Machine-learning estimates, not calculations

| formula | space group | case | functional | remark | result |
|---|---|---|---|---|---|
| polar orthorhombic HfO2 | - | Ta_Hf-C_i pair | ML-predicted HSE06 | shallow levels aren't counted | ε(+1/-1) above the valence band maximum 3.43 eV |
| c-BN | - | Re_B-Se_N complex | ML-predicted HSE06 | - | complex binding energy, Re_B(+2) + Se_N(+1) → Re_B–Se_N(+3) -1.67 eV |
| cubic diamond (C) | - | Sc in place of one C atom beside a Sc atom occupying a C site | surrogate HSE06 | shallow levels aren't counted | depth of the -1/-2 level below the CBM 0.11 eV |
| Y3Al5O12 | Ia-3d | As migration by the vacancy mechanism, garnet, on O's site, paired with a vacancy of O, charge -1 | estimated r2SCAN | - | migration barrier 3.54 eV |
| rutile SnO2 | P42/mnm | gallium in place of one tin atom next to lanthanum on the tin site | estimated HSE06 | - | binding energy (positive if they attract) (Ga_Sn(+1) + La_Sn(0) → Ga_Sn–La_Sn(+1)) 1.18 eV |
| wurtzite AlN | P63mc | B-on-Al substitution adjacent to Mn substituting for Al | ML-HSE06 | - | neutral binding energy 0.26 eV |
| bulk 2H-WSe2 | - | Al-on-W substitution and a single P atom replacing Se on neighbouring sites | ML-HSE06 | - | neutral-state association energy 0.52 eV |
| sinoite (Si2N2O) | - | C on the N site next to K at a Si site | estimated HSE06 | - | charge-neutral pair binding energy 1.78 eV |